Every entry in this file is a machine-learned estimate of what the listed functional would return, not a calculated or measured result. Some random noise has been added.

The estimated HSE06 value of the pairwise binding energy for bismuth occupying one S site and substitutional niobium on the Mo site side by side in ML MoS₂ (remark: all defects neutral) is 0.4 eV.
The estimated r2SCAN+rVV10 value of the relaxed work of separation (impurity left on the energetically preferred surface) for CuPd(110) bonded to bixbyite-type In₂O₃(110) with manganese impurities at 1.1e15 cm⁻² in between (remark: this method failed a lab check: a work of adhesion's change between two substrates) is about 3.29 J m⁻².
This section concerns CuAu(101)/NaF(001) with 8.0 atoms of fluorine per square nanometre between film and substrate (remark: this method failed a lab check: a work of adhesion's change between two substrates), whose relaxed work of separation (impurity left on the energetically preferred surface) in estimated r2SCAN+rVV10 is about 0.3 J m⁻².
The relaxed separation energy per unit area obtained with estimated r2SCAN for Au(001) on Pd₂Si(112̄1) with carbon at 1/2 monolayer coverage trapped beneath the film (remark: not checked against measurements) is 0.7 J m⁻².
